Learned estimates of DFT results for real and hypothetical materials (not first-principles results).

With ML-r2SCAN with HSE06 band edges, we obtain for TaNi2 on GaN(000-1) (remark: this method failed a lab check) a hole injection barrier of 2.25 eV.
Calculations on Yb3Ge5 on GaAs(110) with ML-r2SCAN with HSE06 band edges (remark: this method failed a lab check) yield a hole injection barrier of 0.66 eV.
With ML-r2SCAN with HSE06 band edges, we obtain for Pt7Cu/Si(001), with S segregated at the interface (remark: this method failed a lab check) a hole injection barrier of 0.55 eV.
With ML-r2SCAN with HSE06 band edges, we obtain for YC2/InGaAs2(001) (remark: this method failed a lab check) a hole injection barrier of 0.83 eV.
Calculations on Ca2N/ZnS(001) with ML-r2SCAN with HSE06 band edges (remark: this method failed a lab check) yield a hole injection barrier of 2.69 eV.
With ML-r2SCAN with HSE06 band edges, we obtain for ZrMo2/InGaAs2(110) (remark: this method failed a lab check) a hole injection barrier of 0.66 eV.
With ML-r2SCAN with HSE06 band edges, we obtain for YSn3/6H-SiC(0001) (remark: this method failed a lab check) a hole injection barrier of 1.89 eV.
With ML-r2SCAN with HSE06 band edges, we obtain for NiB/Si(110) (remark: this method failed a lab check) a hole injection barrier of 0.56 eV.
With ML-r2SCAN with HSE06 band edges, we obtain for ZrTe3/6H-SiC(000-1) (remark: this method failed a lab check) a hole injection barrier of 1.33 eV.
Calculations on Zr2Si on O-terminated diamond(001) with ML-r2SCAN with HSE06 band edges (remark: this method failed a lab check) yield a hole injection barrier of 2.08 eV.
With ML-r2SCAN with HSE06 band edges, we obtain for LaGe/F-terminated diamond(001) (remark: this method failed a lab check) a hole injection barrier of 4.78 eV.
Calculations on ScB12/6H-SiC(0001) with ML-r2SCAN with HSE06 band edges (remark: this method failed a lab check) yield a hole injection barrier of 1.91 eV.
Calculations on Ni3Si/H-terminated diamond(001) with ML-r2SCAN with HSE06 band edges (remark: this method failed a lab check) yield a hole injection barrier of 0.35 eV.
With ML-r2SCAN with HSE06 band edges, we obtain for Ta2Co/ZnSe(110) (remark: this method failed a lab check) a hole injection barrier of 1.56 eV.
With ML-r2SCAN with HSE06 band edges, we obtain for CaMg2/Ge(001) (remark: this method failed a lab check) a hole injection barrier of 0.37 eV.
Calculations on TiPt3/InAlAs2(001) with ML-r2SCAN with HSE06 band edges (remark: this method failed a lab check) yield a hole injection barrier of 0.72 eV.
With ML-r2SCAN with HSE06 band edges, we obtain for W2B/ZnO(000-1) (remark: this method failed a lab check) a hole injection barrier of 2.46 eV.
Calculations on La3S4/Si(110) with ML-r2SCAN with HSE06 band edges (remark: this method failed a lab check) yield a hole injection barrier of 0.83 eV.
With ML-r2SCAN with HSE06 band edges, we obtain for LaH2/SiGe(001) (remark: this method failed a lab check) a hole injection barrier of 0.69 eV.
Calculations on TiN/GaP(110) with ML-r2SCAN with HSE06 band edges (remark: this method failed a lab check) yield a hole injection barrier of 1.03 eV.
With ML-r2SCAN with HSE06 band edges, we obtain for RhGe/AlGaAs2(001) (remark: this method failed a lab check) a hole injection barrier of 0.75 eV.
Calculations on YRh on InGaAs2(001) with ML-r2SCAN with HSE06 band edges (remark: this method failed a lab check) yield a hole injection barrier of 0.88 eV.
Calculations on IrO2/O-terminated diamond(001) with ML-r2SCAN with HSE06 band edges (remark: this method failed a lab check) yield a hole injection barrier of 2.05 eV.
Calculations on V3B2 on CdTe(110) with ML-r2SCAN with HSE06 band edges (remark: this method failed a lab check) yield a hole injection barrier of 1.29 eV.